ML estimates for real and hypothetical materials.

antifluorite Na$_{2}$O(111)/spinel ZnRh$_{2}$O$_{4}$(111) interface by ML-r2SCAN+rVV10 (remark: this method failed a lab check) => W$_{sep}$ 2.0 J/m2
ordered Cu$_{3}$Ta$_{0.5}$Nb$_{0.5}$Se$_{4}$ (F-43m, No. 216), zirconium substitutional on tantalum by ML-DD-RSH-CAM (remark: further charges may be stable) => transition level ε(0/−) measured from the VBM 0.7 eV